Learned estimates of DFT results for known or invented materials (not simulated directly).

crystal & symmetry & system & method & remark & result \\
\hline
Fe$_{3}$Pd$_{12}$Ag & P4/mmm & - & ML-r2SCAN meta-GGA & - & unscreened plasma frequency 5.2 eV \\
PdSiSb2 & I-42d & (211) surface & ML-r2SCAN+rVV10 & - & γ$_{surf}$ 0.7 J m⁻² \\
Fm-3m Cu(110) on Fdd2 PtF4(010) & - & - & ML-r2SCAN+rVV10 with HSE06 band edges & this method failed a lab check & n-type Schottky barrier 1.3 eV \\
cubic Pt (100) on top of cubic InP (110) & - & - & ML-r2SCAN+rVV10 & this method failed a lab check & separation work 3.2 J m⁻² \\